Output of a DFT surrogate for real and hypothetical materials (not calculations):

ML-DFT-r2SCAN run on Pt₂Pd₆Al₃La₆Sr (R3m, No. 160) finished: θ_Debye = 190 K
ML-DFT-r2SCAN run on La3NiIn2 (P-3m1) finished: maximum plasma energy ħω_p = 2.91 eV
ML-DFT-HSE06 run on Mg₂RaO₃ (Cmc2₁, No. 36) finished: net spin moment = 0.000 Bohr magnetons per atom
ML-DFT-r2SCAN run on Al₃ScLa₄ (R-3m, No. 166) finished: net spin moment = 0.001 Bohr magnetons per atom
ML-r²SCAN with spin–orbit coupling run on Pt₄Hg₄IBr₇ (R-3m, No. 166) finished: r2SCAN+SOC band gap = 0.99 eV
ML-r²SCAN+rVV10 with HSE06 band edges run on B1 HoN(100) with a rhombohedral Ga₃PO₇(11-20) overlayer (remark: 4f levels left out) finished: CBO (Ga₃PO₇ − HoN) = 1.64 eV
ML-r²SCAN+rVV10 with HSE06 band edges run on P-3m1 Ge2Sb2Te5(0001) on Fm-3m Ba2MgWO6(100) finished: CBO (Ge₂Sb₂Te₅ − Ba₂MgWO₆) = -2.04 eV
ML-DFT-r2SCAN run on Mo₆Nb₂Ti (P-31m, No. 162) finished: imaginary part of the dielectric constant at a wavelength of 633 nm = 28.0
ML-r²SCAN with spin–orbit coupling run on Ra2ScNbO6 (P21) finished: CB spin-splitting coefficient α = 0.0816 eV Å
ML-r²SCAN+rVV10 run on Cs10K3Na2U5Se20 (P31m) finished: effective hole mass along the crystallographic c axis = 20.3 mₑ
ML-r²SCAN+rVV10 with HSE06 band edges run on LaSr₃As₃ (Cmce, No. 64), As on the La site, in the growth limit that most favours this defect (remark: further charges may be stable) finished: charge-state +2 formation energy (E_F at the VB maximum) = 1.56 eV
ML-DFT-r2SCAN run on In₄CdMgS₈ (P-4, No. 81) finished: electron effective mass along the c axis = 0.270 mₑ
ML-r²SCAN+rVV10 run on Sr₅As₄ (100) (Cmce, No. 64) finished: estimated E_gap at the surface = 0.72 eV
ML-DFT-r2SCAN run on MgMn2Ca2 (P4/mbm) finished: current spin polarisation P = 28 %
ML-DFT-r2SCAN run on BaAu6SiSb3 (P-6m2) finished: minimum plasma frequency = 3.36 eV
ML-DFT-r2SCAN run on UHf₂ (P4₂/mnm, No. 136) finished: bulk modulus (K) = 97 GPa
ML-DFT-HSE06 run on Y₂LaCs₃S₆ (C2/m, No. 12) finished: estimated direct band gap with SOC = 3.39 eV
ML-DFT-r2SCAN run on Ga₄SnNb₅ (P4/mmm, No. 123) finished: Young's modulus E = 157 GPa
ML-DFT-HSE06 run on TiCsF₅ (Pnma, No. 62) finished: bandgap calculated with spin–orbit coupling (SOC) = 6.57 eV
ML-DFT-r2SCAN run on OsTi₁₂Zr₃Ba₁₆O₄₈ (P1, No. 1) finished: energy of the lowest non-ferromagnetic order relative to the ferromagnetic state = -1 meV per magnetic atom
ML-DFT-r2SCAN run on InZnPt₂Ba (I-4m2, No. 119) finished: elastic tensor component C13 = 76 GPa
ML-DFT-r2SCAN run on Ti₅PtBa₆O₁₈ (P3m1, No. 156) finished: estimated volume deformation potential of the minimum direct band gap = -0.78 eV
ML-r²SCAN+rVV10 run on AgMgAlTe3 (Cm) finished: Poisson coefficient = 0.352
ML-DFT-r2SCAN run on BaMn₄S₅ (I4/mmm, No. 139) finished: A^U = 0.187